Estimates, from a fitted model

Columns: ML-estimated fundamental band gap [electron-volts]; ML-estimated formation enthalpy [eV per atom]; ML-estimated Debye temperature [kelvin]
RbBe4(AlO3)3 is 7.26 -3.1 660
Mg3MnO0.4Te3.6 is 2.47 -1.1 194
ONi(CN)4 is 4.11 0.15 255
NaNb2OS10 is 1.68 -0.8 247
Ti0.15Zr0.85Sb2O7 is 3.72 -2.2 510
MnCuP2O7 is 2.39 -2.2 445
Zn2.9Cu0.1N2 is 1.52 -0.13 431
PdPO2.7Rh0.3 (space group P-3m1) is 2.32 -1.7 293